1. Ti2PtSi2 (P4/mbm): ML-r2SCAN reflectance (550 nm) 50.0 %
2. Au2Rh4Sc7Hf (R-3m): ML-r2SCAN reflectance (550 nm) 42.9 %
3. BiRu6Sc12 (Im-3): ML-r2SCAN reflectance (550 nm) 52.6 %
4. BiAlInZn (F-43m): ML-r2SCAN reflectance (550 nm) 83.1 %
5. Mg23Y6Ge (Fm-3m): ML-r2SCAN reflectance (550 nm) 67.0 %
6. Ga3Zn5Sr2 (P-4m2): ML-r2SCAN reflectance (550 nm) 60.7 %
7. PtRu5Y6 (Cmmm): ML-r2SCAN reflectance (550 nm) 44.6 %
8. Ni5ErSi3 (P6_222): ML-r2SCAN reflectance (550 nm) 50.3 %
9. Ir3VY2 (P6_3/mmc): ML-r2SCAN reflectance (550 nm) 55.2 %
10. Sn6V6Gd (P6/mmm): ML-r2SCAN reflectance (550 nm) 45.0 %
11. BiSc6P2S3 (C2/m): ML-r2SCAN reflectance (550 nm) 31.8 %
12. LiCs2F4 (I4/mmm): ML-r2SCAN reflectance (550 nm) 5.2 %
13. IrNiCu4Al14 (P4/mnc): ML-r2SCAN reflectance (550 nm) 63.8 %
14. Pd2BaAs2 (C2/m): ML-r2SCAN reflectance (550 nm) 40.8 %
15. NiCu5Zn6 (Cmmm): ML-r2SCAN reflectance (550 nm) 62.4 %
16. InZn2Sc3 (P4/mmm): ML-r2SCAN reflectance (550 nm) 52.0 %